Machine-learning estimates, not calculations

| Crystal | System | Method | Result |
|---|---|---|---|
| β-Si3N4 | Al_Si-Ga_Si pair | ML-predicted HSE06 | binding energy when E_F lies at mid-gap -0.74 eV |
| 4H-SiC | F_C substitutional defect and substitutional Cl on the C site side by side | ML-predicted HSE06 | energy gain upon Cl_C(+3) + F_C(+1) → Cl_C–F_C(+4) -0.14 eV |
| anatase TiO2 | In on Ti's site next to interstitial Mn | ML-HSE06 | complex binding energy, In_Ti(-1) + Mn_i(+2) → In_Ti–Mn_i(+1) 0.39 eV |
| SiGe, ordered as zinc blende (the real alloy is random) | Mg on Si's site next to interstitial Si | surrogate HSE06 | binding energy of the 0 complex 1.89 eV |